Calculated results with some random noise added

According to approximate HSE06, F on O's site next to In on Hf's site in monoclinic HfO2 [P21/c] has a complex binding energy (F<sub>O</sub><sup>1-</sup> + In<sub>Hf</sub><sup>1-</sup> → (F<sub>O</sub>–In<sub>Hf</sub>)<sup>2-</sup>, > 0 is attractive) of 1.32 eV.
At the approximate HSE06 level, F on O's site next to N on O's site in MgO [Fm-3m] shows a complex binding energy (F<sub>O</sub><sup>1+</sup> + N<sub>O</sub><sup>1-</sup> → (F<sub>O</sub>–N<sub>O</sub>)<sup>0</sup>, > 0 is attractive) of 0.58 eV.